Estimates from a network trained on simulations for known or invented materials

## NaCaTiO₃(OH) (P2₁, no. 4)
ML-DFT-r2SCAN results
r2SCAN Eg w/o SOC: 4.04 eV

## Na₃RuF₇ (Cm, no. 8)
ML-DFT-r2SCAN results
largest electromechanical coupling k_t²: 1.64 %

## La₂MnPt₇Si₃ (I4̄m2, no. 119)
ML-DFT-r2SCAN results
E_coh with spin-orbit coupling: 5.73 eV/atom

## Sc₂Ge₂O₇ (Fd3̄m, no. 227), for T = 300 K
ML-DFT-r2SCAN results
Γ_4ph as a percentage of Γ_total for heat-carrying phonons: 17.2

## MoSBr₃ (C2/c, no. 15)
ML-r2SCAN+U+rVV10 results
Curie–Weiss temperature: -48 K

## CuTaOS (Pbcm, no. 57)
ML-r2SCAN shifted to the HSE06 gap results
photon energy at which the direct absorption coefficient reaches 10 μm⁻¹: 2.05 eV

## Na₂YScTe₄ (C222₁, no. 20)
ML-r2SCAN+rVV10 results
E_coh with spin-orbit coupling: 3.90 eV/atom

## C19H13O3 (P-1)
ML-DFT-r2SCAN results
r2SCAN Eg w/o SOC: 2.09 eV